compound & method & grain boundary segregation free energy [eV] \\
\hline
Sb impurity in Ti at T = 400 K & ML-r2SCAN & -0.3 \\
Tl in Ir at 550 K & ML-r2SCAN & -1.2 \\
Li impurity in Ta at T = 500 K & ML-r2SCAN & -0.9 \\
Bi impurity in Pd at T = 650 K & ML-r2SCAN & -0.4 \\
Na impurity in Al at T = 850 K & ML-r2SCAN & -0.8 \\
V impurity in Ti at T = 550 K & ML-r2SCAN & -0.2 \\
B impurity in Al at T = 700 K & ML-r2SCAN & -0.8 \\
Tl impurity in Al at T = 800 K & ML-r2SCAN & -0.7 \\
Se in Al at 750 K & ML-r2SCAN & -0.9 \\
Hg impurity in Mo at T = 750 K & ML-r2SCAN & -1.3 \\
Zn impurity in Ag at T = 600 K & ML-r2SCAN & -0.1 \\
Br impurity in Cu at T = 850 K & ML-r2SCAN & -1.1 \\
Sb in Ag at 450 K & ML-r2SCAN & -0.2 \\
C impurity in Pd at T = 600 K & ML-r2SCAN & -0.2 \\
P impurity in Ni at T = 700 K & ML-r2SCAN & -1.0 \\
Hf impurity in Ti at T = 750 K & ML-r2SCAN & -0.1 \\
Tl impurity in Cu at T = 400 K & ML-r2SCAN & -0.8 \\
I impurity in Pt at T = 850 K & ML-r2SCAN & -1.0 \\
Ba impurity in W at T = 750 K & ML-r2SCAN & -3.1 \\
Hg impurity in Pt at T = 600 K & ML-r2SCAN & -0.3 \\
Sr impurity in Cu at T = 400 K & ML-r2SCAN & -2.0 \\
O in Ti at 600 K & ML-r2SCAN & -0.1 \\
Te impurity in Al at T = 550 K & ML-r2SCAN & -1.1 \\
Sb impurity in Mo at T = 750 K & ML-r2SCAN & -1.1 \\
O impurity in Al at T = 500 K & ML-r2SCAN & -0.3 \\
Hg impurity in Ta at T = 900 K & ML-r2SCAN & -0.5 \\
Ru impurity in Al at T = 500 K & ML-r2SCAN & -0.5 \\
Ca impurity in Co at T = 650 K & ML-r2SCAN & -1.5 \\
N in Cu at 400 K & ML-r2SCAN & -0.7 \\
Zr impurity in Al at T = 750 K & ML-r2SCAN & -0.4 \\
Ga impurity in Ir at T = 450 K & ML-r2SCAN & -0.4 \\